Machine-learning estimates, not calculations

formula; space group; system; functional; remark; transition level below conduction band (-3/-4) [eV]
monoclinic HfO2; P21/c; In on Hf's site next to interstitial C; estimated HSE06 hybrid DFT; shallow levels aren't counted; 0.17